Surrogate-model predictions (not simulated directly)

Task: estimate the ML-r²SCAN result for CaIrCr₂Si₄ in Amm2.
Answer: Drude plasma frequency 2.15 eV

Q: What does ML-r2SCAN+rVV10 give for La2N in P-3m1?
A: The Drude plasma frequency is 3.07 eV.

Task: estimate the ML-r²SCAN result for Ca₃Pt₂ in P4₂/mnm.
Answer: Drude plasma frequency 2.63 eV

Task: estimate the ML-r²SCAN result for LaRhC2 in Amm2.
Answer: Drude plasma frequency 1.75 eV

Task: estimate the ML-r²SCAN result for Pd₇GeMn₂ in I4/mmm.
Answer: Drude plasma frequency 3.81 eV

Q: What does ML-r²SCAN give for Ni₂Pd₆B in Fm3̄m?
A: The Drude plasma frequency is 3.81 eV.

Task: estimate the ML-r²SCAN result for Ti₂₄V₂Pb₃C₁₈N₃ in P1̄.
Answer: Drude plasma frequency 2.16 eV

Task: estimate the ML-r2SCAN+U result for LuW₁₅O₄₈ in P1.
Answer: Drude plasma frequency 0.46 eV

Task: estimate the ML-r²SCAN result for Sc₂Ni₂Ga in Cmmm.
Answer: Drude plasma frequency 4.65 eV

Q: What does ML-r²SCAN give for AgRhIn in I4mm?
A: The Drude plasma frequency is 5.59 eV.

Task: estimate the ML-r²SCAN result for TbFe₂Ge₂ in P2/m.
Answer: Drude plasma frequency 3.22 eV

Task: estimate the ML-r²SCAN result for Ni₄In₃Cu in I4/mmm.
Answer: Drude plasma frequency 6.05 eV